About these data: all values are estimated by a machine-learned model of the named method and are neither calculated nor measured. Some random noise has been added.

With the surrogate HSE06 hybrid DFT functional, the overall binding energy for the vacancy-dopant cluster Te3BV in diamond cubic Si (remark: all defects neutral) works out to 9.70 eV.
For a vacant site bordered by four Sb in substitutional positions in diamond-cubic Ge after capturing the O_i defect (remark: all defects neutral), surrogate HSE06 hybrid DFT gives the interstitial trapping energy as 0.9 eV.
Modelling a dopant-vacancy complex of composition As4V in Ge after capturing an extra Au atom between lattice sites with surrogate HSE06 hybrid DFT, one finds that the neutral-interstitial binding energy is 3.1 eV.
Going by surrogate HSE06 hybrid DFT, the binding energy (positive if they attract) (between neutral defects) for interstitial H next to interstitial W in diamond cubic Si (Fd-3m) should be 1.3 eV.
The value we adopt for the surrogate HSE06 hybrid DFT binding energy (positive if they attract) (between neutral defects) of interstitial F next to interstitial Ru in diamond-cubic Ge (Fd-3m) is 1.1 eV.
According to surrogate HSE06 hybrid DFT, the binding energy (positive if they attract) (between neutral defects) for the Znᵢ–Cᵢ complex in diamond cubic silicon (Fd3̄m) equals 1.5 eV.
Within surrogate HSE06 hybrid DFT, the trap binding energy (last interstitial only, all species neutral, positive if trapped) for Zn at an interstitial site added to the Si3V cluster in diamond-cubic Ge (Fd-3m) comes to 4.7 eV.
The surrogate HSE06 hybrid DFT binding energy (positive if they attract) (between neutral defects) for As on Si's site next to interstitial Pd in diamond cubic Si (Fd-3m) is 0.4 eV.
Using surrogate HSE06 hybrid DFT, we find that the complex binding energy for neutral pair from neutral constituents (positive if bound) for the niobium–barium complex (Nb_Si–Ba_Si) in Si-I is 3.6 eV.
The surrogate HSE06 hybrid DFT number for the incremental interstitial binding energy of the Mn_i defect attached to a monovacancy with three Be substituted in its first shell in Si (silicon) (remark: all defects neutral) is 2.4 eV.
